Machine-learning estimates for possibly hypothetical materials (not simulated directly)

| crystal | symmetry | case | method | remark | result |
|---|---|---|---|---|---|
| L-Mg$_2$NF(101) covered by hexagonal V$_2$AlC(0001) | - | - | ML-r2SCAN+rVV10 with HSE06 band edges | this method failed a lab check | barrier height Φ$_{Bn}$ 1.25 eV |
| AcF3 | Pnma | (001) surface | ML-r²SCAN | - | surface formation energy 0.67 J/m^2 |
| Ir(001)/SnO(001) | - | - | ML-r2SCAN+rVV10 with HSE06 band edges | - | barrier height Φ$_{Bn}$ 0.08 eV |
| SrIn$_2$Te$_2$Se$_2$ | Cccm | Sn-for-Te substitution | ML-r2SCAN+rVV10 with HSE06 band edges | further charges may be stable | E(−/0) - E$_{VBM}$ 1.40 eV |
| junction between LaAl$_x$Lu$_{1-x}$O$_3$ (x = 0.25) and PbHfO$_3$, coherently strained to (001)-oriented SrSn$_{0.75}$Ti$_{0.25}$O$_3$ | - | - | an ML model of a dielectric-dependent hybrid with spin–orbit coupling | this method failed a lab check | VBO (first layer − the second layer) -0.26 eV |
| junction between Zn$_x$Cd$_{1-x}$S (x = 0.8125) and ZnSe$_{1-x}$Te$_x$ (x = 0.1875), coherently strained to (001)-oriented GaAs | - | - | ML-HSE06 with spin–orbit coupling | this method failed a lab check | VBO (first layer − the second layer) -0.88 eV |
| Cs$_2$TiO$_3$ (cesium metatitanate) | Cmcm | - | ML-HSE | - | ΔH$_f$ -2.44 eV/atom |
| LiZnHg$_3$P$_9$ | P$\bar{1}$ | (100)-oriented surface | ML-r²SCAN | - | ionization energy 4.84 eV |